| Formula | Symmetry | System | Method | Result |
|---|---|---|---|---|
| YTiSbO6 | P42nm | (110) surface | ML-DFT-r2SCAN | ionization potential (IP) 7.3 eV |
| Co3Rh | P-6m2 | (30-31) surface | ML-RPBE | RPBE ΔE_ads(*O) 0.0 eV |